| Compound | Space group | Method | Bulk modulus [GPa] |
|---|---|---|---|
| AuCs2H2 | I4/mmm | ML-r²SCAN | 10.2 |